Calculated results with some random noise added

A carbon–tantalum defect pair (CO–TaHf) in monoclinic hafnium oxide was studied in approximate hybrid DFT (HSE06), where its binding energy (positive if they attract) (C_O(+1) + Ta_Hf(+1) → C_O–Ta_Hf(+2)) equals 0.68 eV.

Within approximate hybrid DFT (HSE06), a silicon–fluorine defect pair (Si_{C}–Fᵢ) in 4H-silicon carbide is found to have a binding energy (positive if they attract) (Fermi level at the valence band's top) of 2.03 eV.

A manganese–tin defect pair (MnGa–SnGa) in hexagonal gallium nitride was studied in approximate hybrid DFT (HSE06), where its binding energy (positive if they attract) (Mn_Ga(+1) + Sn_Ga(+1) → Mn_Ga–Sn_Ga(+2)) equals -0.18 eV.

A hafnium–silicon defect pair (HfAl–SiAl) in θ-alumina (C2/m) was studied in approximate hybrid DFT (HSE06), where its binding energy (positive if they attract) (between neutral defects) equals 2.18 eV.